Machine-learning estimates, not calculations

With ML-HSE06, we obtain for the nearest-neighbour pair of the Be_i defect and one Te atom in place of a host As atom in zinc-blende GaAs [F-43m] a binding energy in the neutral charge state of 0.27 eV.

Calculations on La(i) with charge +3 in GaP (zinc-blende) with ML-predicted r2SCAN yield a migration barrier of 1.81 eV.